Formula & Space group & Method & Width of hyperbolic range [eV] \\
\hline
Sr3Ca6Y6Al10Ge10 & R3m & ML-r2SCAN meta-GGA & 0.000 \\
LaPdMn$_2$ & Cmcm & ML-r2SCAN meta-GGA & 0.000 \\